Estimates, from a fitted model

# ML-estimated highest phonon frequency [cm⁻¹]; ML-estimated atomic volume [Å³]
Ag2GeMgTe4 267 31
As3Cs2 276 39
O6Si 1435 14.4
PdRb2Si2 661 31
AuClSe2 272 24
As4Cd5Cs2 181 28
Al3Cu2F26NbSr4 742 12.9
Al6O13Te2 954 11.7
CCdFNaO3 1529 12.8
CaMg2O6W 830 11.2
Cd(BrO3)2 839 15.6
P2Pt3S8 668 23
Mg2As0.2V1.8O7 993 12.0
Hf3Ni 202 19.3
AlBaCuGdO5 752 12.6
Ba2Cs6F22Mo3 559 19.5